Neural-network predictions for real and hypothetical materials (not simulated directly):

## Na5(IO3)4F·2H2O (I4, #79)
ML-r²SCAN+rVV10 results
modulus of elasticity in shear: 17.3 GPa

## Pm-3m RuAl(100) on Fm-3m NaI(100)
ML-r²SCAN+rVV10 results
remark: this method failed a lab check
separation work: 1.09 J/m^2

## N-terminated diamond(100)/Ta2Si interface
ML-r²SCAN with HSE06 band edges results
remark: this method failed a lab check
barrier height ΦBn: 3.36 eV

## cinnabar-type HgO, mercury-site lanthanum
an ML model of the study of a defect (r²SCAN+rVV10, against HSE06's band edges, with one trapped carrier's self-interaction removed) results
remark: further charges may be stable
defect formation energy for a midgap Fermi level, minimized over the allowed atomic chemical potentials: 1.25 eV

## a-Si16Sb31Te15S38 (at.%)
ML-r²SCAN+rVV10 results
remark: a learned potential made the glass
formation energy: -0.31 eV/atom

## interface of In0.125Al0.5Ga0.375As0.5625P0.4375 with Zn0.8125Cd0.1875S0.5625Se0.4375, strained to GaAs (110)
ML-HSE06 with spin–orbit coupling results
remark: this method failed a lab check
CBM of Zn0.8125Cd0.1875S0.5625Se0.4375 relative to In0.125Al0.5Ga0.375As0.5625P0.4375: -0.41 eV

## amorphous Si67Ti33 oxide
ML-r2SCAN meta-GGA results
remark: a learned potential made the glass
low-frequency dielectric constant: 6.50

## zinc gallium titanium oxide (ZnGa2TiO6) (R3, #146), oxygen-site chlorine
ML-r²SCAN with HSE06 band edges results
remark: further charges may be stable
(0/+) level relative to the valence band maximum: 3.98 eV

## Ge3As2O9 (I-43m, #217)
ML-r2SCAN meta-GGA results
r2SCAN high-frequency relative permittivity: 2.95

## Pb(001) on W-ended W2B(001) (CuAl2 structure)
ML-r²SCAN+rVV10 results
remark: this method failed a lab check
ideal work of separation (W_sep): 2.43 J/m^2

## AuSr/a-ZrO2 stack
ML-r2SCAN meta-GGA results
remark: a learned potential made the glass
unrelaxed work of adhesion: 2.17 J/m^2

## platinum titanium germanide (Pt2TiGe) (Pnma, #62)
ML-r2SCAN meta-GGA results
modulus of elasticity in shear: 53 GPa

## InAlAs2(110)/ZrC interface
ML-r2SCAN meta-GGA results
γ_int: 0.55 J/m^2

## ordered Ba0.25Ca0.75F2 (Pm-3m, #221), calcium-on-barium antisite
ML-DD-RSH-CAM results
remark: further charges may be stable
(0/+) level relative to the valence band maximum: 2.96 eV

## BeZr/a-Al2O3 stack, with 2 O/nm² at the interface
ML-r2SCAN meta-GGA results
remark: a learned potential made the glass; this method failed a lab check
effective work function: 3.61 eV

## interface of ZnxCd1−xSe (x = 0.4375) with MgS1−xSex (x = 0.5), strained to GaAs (001)
ML-HSE06 with spin–orbit coupling results
remark: this method failed a lab check
CBM of MgS0.5Se0.5 relative to Zn0.4375Cd0.5625Se: 1.03 eV

## Y-Ag-Ga compound YAg2Ga (P2/c, #13)
ML-rev-vdW-DF2 results
predicted band-gap energy: 0.00 eV

## a-Si0.53Y0.22Ti0.15Al0.1ON0.56
ML-r2SCAN meta-GGA results
remark: a learned potential made the glass
formation energy: -2.46 eV/atom

## lanthanum rhodium tungsten oxide (La7RhW12O48) (P1, #1)
ML-r2SCAN meta-GGA results
formation energy from the elements: -2.71 eV/atom

## ThSiS4 (I41/amd, #141), hydrogen interstitial
ML-HSE06 hybrid DFT results
remark: further charges may be stable
(0/+) level relative to the valence band maximum: 2.18 eV

## Sb3La/a-ZrO2 stack
ML-r2SCAN meta-GGA results
remark: a learned potential made the glass
unrelaxed work of adhesion: 1.45 J/m^2

## NaIn2Cl7 (P-1), (100) surface
ML-r²SCAN+rVV10 results
ionization potential (IP): 8.22 eV

## Pd7Se2(001) deposited on GdTaO4(001)
ML-r²SCAN+rVV10 with HSE06 band edges results
remark: this method failed a lab check; 4f levels left out
barrier height ΦBn: 1.78 eV

## Sc3Sn2 (Pnma)
ML-r2SCAN meta-GGA results
formation energy from the elements: -0.72 eV/atom

## Rb2KAsBr6 (Fm-3m, #225)
ML-r²SCAN+rVV10 results
mh*: 2.52 m0

## Ni(111)/monolayer SnO junction
ML-r²SCAN+rVV10 with HSE06 band edges results
remark: this method failed a lab check
barrier height ΦBn: 1.67 eV

## Cu(001) on B-ended ReB2(0001) (rhenium diboride structure)
ML-r²SCAN+rVV10 results
remark: this method failed a lab check
ideal work of separation (W_sep): 2.84 J/m^2

## amorphous Ba2Nb2O7 on 4H-SiC
ML-r²SCAN with hybrid band edges results
remark: a learned potential made the glass; this method failed a lab check
electron injection barrier: 0.06 eV

## ordered Hg0.25Zn0.75S (Pmn21, #31), neutral missing mercury atom, at the Hg-rich extreme
ML-r²SCAN+rVV10 results
E_f: 2.80 eV

## Fr2Ac3P3O12F11 (P-1, #2)
ML-r²SCAN and HSE06 results
clamped-ion dielectric permittivity ε(∞): 2.37

## Pd5ZrIn3 (P63/mcm), (11-22) surface
ML-r2SCAN meta-GGA results
WF: 4.29 eV

## calcium zirconium oxide (CaZr2O5) (P-1, #2)
ML-r²SCANh results
clamped-ion dielectric permittivity ε(∞): 3.91